double-layer LaSbP$_{2}$Te$_{6}$ by ML-r2SCAN+rVV10 (remark: this method failed a lab check) -> work of separation 0.29 J/m²